Within ML-r²SCAN, hexagonal Rb6BaFe4H20 in P63/mmc is found to have an electron effective mass of 6.4 electron masses.

Within ML-r2SCAN with HSE06 band edges, a H-for-O substitution (HO) in cubic SrO in Fm-3m (Δμ at the growth limit of lowest defect ΔH_f) (remark: further charges may be stable) is found to have a formation energy with Fermi level in mid gap of 0.05 eV.